These calculated values have been blurred a little, so none is exact

{"compound": "ferroelectric orthorhombic HfO2", "system": "Si on the Hf site beside a F_O substitution", "method": "approximate HSE06", "pair binding energy (F_O(+1) + Si_Hf(-2) → F_O–Si_Hf(-1)) [eV]": 1.19}